To the reader: each result here is what a machine-learned model estimates the named functional would give, not a calculation or measurement. Some random noise has been added.

For the incremental interstitial binding energy for the dopant-decorated vacancy S2V in diamond cubic silicon (Fd-3m, No. 227) with a single iron interstitial attached (remark: all defects neutral), the surrogate HSE06 value is about 2.6 eV.
For the E_bind for neutral pair from neutral constituents (energy cost of separating the pair) of a defect pair of a substitutional Co impurity and a substitutional S impurity (Co_Si–S_Si) in Si-I, surrogate HSE06 yields 2.0 eV.
If surrogate HSE06 is used for the (Al_Si + Na_Si) complex in zinc-blende Si0.5Ge0.5 (F-43m, chemically ordered alloy), the resulting pair binding energy for neutral pair from neutral constituents (energy released on pairing) is 0.6 eV.
In surrogate HSE06, the pairing energy (neutral defects, positive means attraction) associated with a selenium atom occupying a silicon lattice site paired with an interstitial oxygen atom (Se(Si)–O(i)) in zinc blende SiGe (an ordered alloy) is 0.63 eV.
For the vacancy-dopant cluster NSn3V in diamond cubic Si (Fd-3m), the total complex binding energy (summed formation energies of the neutral constituents minus that of the neutral cluster) at the surrogate HSE06 level of theory is about 4.8 eV.
The surrogate HSE06 total binding energy (neutral cluster relative to all its separate neutral parts, positive if bound) for the dopant-decorated vacancy As2Sn2V in diamond-cubic Ge (Fd-3m) is about 4.0 eV.
Question: For a substitutional La atom next to a substitutional In atom in diamond-cubic germanium (Fd-3m), what is the binding energy (positive if they attract) (between neutral defects) in surrogate HSE06? Answer: 0.9 eV.
Property: attachment energy (one extra neutral interstitial joining a neutral cluster, positive if bound); system: interstitial platinum held at a dopant-vacancy complex of composition Sn3V in α-germanium; surrogate HSE06 value: 2.7 eV.
Surrogate HSE06 binding energy (positive if they attract) (between neutral defects) for a C–Ni defect pair (CSi–NiSi) in Si: 0.4 eV.
Within surrogate HSE06, the pair binding energy for neutral pair from neutral constituents (energy released on pairing) for a Pd–Pd defect pair (Pd(Si)–Pd(Si)) in zinc blende SiGe (an ordered alloy) comes to 0.7 eV.
Based on surrogate HSE06, the total vacancy-dopant binding energy for a vacancy whose nearest neighbours include two N and one Ga in diamond cubic elemental silicon (remark: all defects neutral) is estimated at 6.5 eV.
The binding energy of the complex (neutral pair from neutral constituents, energy cost of separating the pair) for a nearest-neighbor C_i–Ga_Ge pair in zincblende Si0.5Ge0.5 (ordered mixed crystal), according to surrogate HSE06, is 1.16 eV.
Our surrogate HSE06 estimate of the E_bind (neutral pair from neutral constituents, positive means attraction) for Mn on Si's site next to interstitial Fe in zinc-blende SiGe (F-43m, an ordered alloy) is 2.2 eV.
We report the surrogate HSE06 interstitial-to-cluster binding energy for an extra lithium atom between lattice sites added to a single SeV defect in diamond-cubic Ge (Fd$\bar{3}$m) (remark: all defects neutral) as about 1.8 eV.
